Machine-learning estimates, not calculations

Compound  Functional  Interface separation energy [J/m²]
P41212 SiO2(001) on Ia-3 In2O3(110)  estimated r²SCAN+rVV10  2.3
fluorite-type NiSi2(110)/hexagonal Mo2GaC(0001)  estimated r²SCAN+rVV10  4.36